the single-layer WSe2/Ti0.6Hf0.4O2 interface was studied in ML-r2SCAN with hybrid band edges (remark: a learned potential made the glass; this method failed a lab check), where its electron barrier height equals 0.14 eV. crystalline Pd3Ir on top of ZrO2, interfacial oxygen 2 nm⁻² was studied in ML-r2SCAN meta-GGA (remark: a learned potential made the glass; this method failed a lab check), where its effective gate work function φm,eff equals 5.34 eV. Within ML-r2SCAN meta-GGA, TlIn3SnSeO4F4 [P21/c, monoclinic] (temperature: 300 K) is found to have a lattice thermal conductivity without isotope scattering of 1.30 W m⁻¹ K⁻¹. the Sc4Rh5Ga(111) surface [P4/mmm, tetragonal] was studied in ML-r2SCAN meta-GGA, where its work function φ equals 3.89 eV. Within ML-r2SCAN with HSE06 band edges, the Pd3Sn/α-Ga2O3(0001) interface (remark: this method failed a lab check) is found to have a Schottky barrier to the conduction band of 1.71 eV. AgTi3S6 [R-3] was studied in ML-r2SCAN meta-GGA, where its ωp equals 2.22 eV. NbRh on AlAs(110) was studied in ML-r2SCAN with HSE06 band edges (remark: this method failed a lab check), where its Schottky barrier to the conduction band equals 0.79 eV. the Ag2BiO3(010) surface [Pnn2, orthorhombic] was studied in ML-r2SCAN+rVV10, where its surface energy σ equals 0.79 J/m². the a-SiO2/a-HfO2 heterostructure with a ternary oxide interlayer of 75 cation% V and 25 cation% Cs was studied in ML-r2SCAN meta-GGA (remark: a learned potential made the glass; this method failed a lab check; the HfO2 is largely crystalline), where its gate threshold voltage shift equals -0.878 V. Within ML-HSE06+D3, Ca2TlCuTe3 [P-1, triclinic] is found to have an estimated Eg of 1.68 eV. amorphous W91Mg9 oxynitride with 19% N was studied in ML-r2SCAN+rVV10 (remark: a learned potential made the glass), where its material density equals 6.33 g cm⁻³. Within ML-r2SCAN+rVV10, Sc(0001) deposited on rock salt-type KCl(110) (remark: this method failed a lab check) is found to have a work of separation of 0.59 J/m². amorphous 88.7Nb2O5·11.3ZnO was studied in ML-r2SCAN+rVV10 (remark: a learned potential made the glass), where its material density equals 4.20 g cm⁻³. Within ML-r2SCAN meta-GGA, amorphous SiO2/HfO2 with an oxide layer of 75% Dy and 25% Ag (remark: a learned potential made the glass; this method failed a lab check; the HfO2 is largely crystalline) is found to have a gate threshold voltage shift of -0.685 V. C5H14AsNO4 [P21, monoclinic] was studied in ML-r2SCAN+rVV10, where its shear modulus equals 7.7 GPa. Within ML-r2SCAN meta-GGA, Na2IBr [R-3m, rhombohedral] is found to have an estimated Eg of 4.18 eV. Ba4Cu [C2/m] was studied in ML-r2SCAN meta-GGA, where its intrinsic resistivity at 300 K equals 90 uOhm cm. Within ML-r2SCAN, quasi-harmonic to first order, PbHf3N2 [P63/mmc] is found to have a mean linear thermal expansion coefficient at 300 K from r2SCAN of 8.4 ×10⁻⁶ K⁻¹. Within an ML model of the study of a defect (r2SCAN, against HSE06's band edges, with one trapped carrier's self-interaction removed), a Pr atom occupying a Sr lattice site in cubic perovskite SrSiO3 (remark: further charges may be stable) is found to have a defect formation energy at mid-gap under the most favorable growth conditions of -1.23 eV. La4Ce2In2O11 [Pm, monoclinic] was studied in ML-HSE06 hybrid DFT, where its estimated Eg equals 1.30 eV. the Nb3Te4(10-10) (P63/m)/InSe(0001) (P63/mmc) interface was studied in ML-r2SCAN+rVV10 (remark: this method failed a lab check), where its work of separation equals 0.66 J/m². Within ML-r2SCAN meta-GGA, the a-SiO2/a-HfO2 heterostructure with a ternary oxide interlayer of 50 cation% Nb and 50 cation% Sn (remark: a learned potential made the glass; this method failed a lab check; the HfO2 is largely crystalline) is found to have a gate threshold voltage shift of -0.159 V. Within ML-r2SCAN with hybrid band edges, the GaN/Hf0.8Ti0.2O1.45N0.36 interface (remark: a learned potential made the glass; this method failed a lab check) is found to have an electron barrier height of 0.91 eV. Within ML-r2SCAN meta-GGA, Hf2V2W2Ag [I4/mmm, tetragonal] is found to have an intrinsic resistivity at 300 K of 31.6 uOhm cm. Within ML-r2SCAN meta-GGA, a dilute solid solution of cobalt in body-centered cubic V is found to have an enthalpy of solution from the pure element of -0.39 eV. the Sc3Mn8Rh7(111) surface [P4/mmm, tetragonal] was studied in ML-r2SCAN meta-GGA, where its work function φ equals 3.91 eV. Ca7GdF16 [P-6m2, hexagonal] was studied in ML-r2SCAN+U, where its formation energy per atom equals -3.92 eV atom⁻¹. amorphous 33.9B2O3·27.4Al2O3·38.7SiO2 was studied in ML-r2SCAN meta-GGA (remark: a learned potential made the glass), where its total dielectric constant (electronic + ionic) equals 4.73. Within ML-r2SCAN meta-GGA, the Sn3O5Te(120) surface [Pmn21, orthorhombic] is found to have a work function φ of 5.23 eV. the TiNb5B4(101) surface [Pc, monoclinic] was studied in ML-RPBE, where its *CO adsorption energy ΔE from RPBE equals -2.49 eV. Tm2O3(110) (Ia-3) deposited on BaTiO3(210) (P4mm) was studied in ML-r2SCAN+rVV10 with HSE06 band edges (remark: 4f levels left out), where its valence band offset Ev(film) − Ev(substrate) equals -0.71 eV. Interstitial K in KYO2 [R-3m, rhombohedral] (under the most favorable growth conditions for the defect) was studied in ML-r2SCAN with HSE06 band edges (remark: further charges may be stable), where its ΔHf (EF = E_VBM + Eg/2) equals 2.89 eV.